Estimates from a network trained on simulations.

We ran ML-r²SCAN on La6TaP12 [R-3, #148] (remark: without LO-TO splitting) and found that its maximum zone-center phonon frequency (no LO-TO splitting) is 414 1/cm.
We ran ML-HSE on a Co substitutional on Cu (Co_Cu) in CuIn2PS2 [I-4m2, #119] (remark: further charges may be stable) and found that its (0/+1) charge transition level above the VBM is 0.87 eV.
When Be(NO3)F [P212121] is calculated with ML-HSE, the estimated bandgap energy is 5.96 eV.
When In(101) on top of BN(110) (zinc blende structure) is calculated with ML-r2SCAN+rVV10 with HSE06 band edges, the E_c − E_F at the interface is 2.06 eV.
We ran ML-r²SCAN on Li2BeS2 [Ibam, #72] and found that its r2SCAN electronic dielectric constant is 4.14.
When interstitial W in RbW2O5(AsO4) [P212121] (in the growth that favours it most) is calculated with ML-r2SCAN with HSE06 band edges (remark: further charges may be stable), the defect formation energy with E_F halfway between the VBM and CBM is -0.66 eV.
When Hf0.7Ba0.3O1.7/4H-SiC is calculated with ML-r2SCAN with hybrid band edges (remark: a learned potential made the glass; this method failed a lab check), the CBO (Hf0.7Ba0.3O1.7 relative to 4H-SiC) is 0.62 eV.
When amorphous Si-Ti-Y-O-N (cation ratio Si:Ti:Y = 71:25:4, N/(N+O) = 0.06) is calculated with ML-HSE (remark: a learned potential made the glass), the estimated E_g including tail states is 3.94 eV.